Estimates for ideal, clean interfaces

Calculations on a Fe(110)/CoSi(001) stack with ML-estimated r2SCAN+rVV10 (remark: this method has passed no lab check, and failed one on pairs that react) yield a reversible work per unit area to separate the interface into two free surfaces of 3.75 J m-2.
Calculations on ScPt(111) deposited on CaMgC2O6(10-14) with ML-estimated r2SCAN+rVV10 (remark: this method failed a lab check: work of separation) yield a work per unit area to separate the interface into two free surfaces of 1.28 J m-2.